Surrogate-model predictions

tetragonal IrO2(110) on hexagonal TaB2(10-12); ML-estimated r2SCAN+rVV10; work of interfacial separation 4.52 J/m2
cubic Ta(111) on tetragonal VNi3(101); ML-estimated r2SCAN+rVV10; work of interfacial separation 5.64 J/m2
hexagonal WC(10-10) on cubic Na(100); ML-estimated r2SCAN+rVV10; work of interfacial separation 1.48 J/m2
cubic HgPo(110) on cubic Au(111); ML-estimated r2SCAN+rVV10; work of interfacial separation 1.45 J/m2
Fm-3m Al(111) on Pm-3m ErMg(100); ML-estimated r2SCAN+rVV10; work of interfacial separation 2.47 J/m2
orthorhombic LaInO3(001) on hexagonal SrP(10-10); ML-estimated r2SCAN+rVV10; work of interfacial separation 1.82 J/m2
cubic TiRe(100) on cubic V(100); ML-estimated r2SCAN+rVV10; work of interfacial separation 8.88 J/m2
tetragonal Ba2Nb5O9(001) on tetragonal RbAlF4(001); ML-estimated r2SCAN+rVV10 (remark: this method failed a lab check: work of separation); work of interfacial separation 0.26 J/m2